Values estimated by a neural network for known or invented materials (not calculations).

Crystal	Symmetry	Method	HSE06 electronic dielectric constant
Br<sub>28</sub>Cl<sub>4</sub>Li<sub>12</sub>Mo<sub>7</sub>W	P2/c, #13	ML-HSE06, on the structure from r2SCAN+U+rVV10	3.70